A fitted model's guesses for known or invented materials

Compound	Space group	System	Functional	Remark	Formation energy of the defect with the Fermi level at mid-gap, under growth conditions that favour it [eV]
La$_2$O$_2$(O$_2$)	Immm, orthorhombic	Ne$_{\mathrm{i}}$ center	an ML model of the study of a defect (r2SCAN, against HSE06's band edges)	further charges may be stable	1.20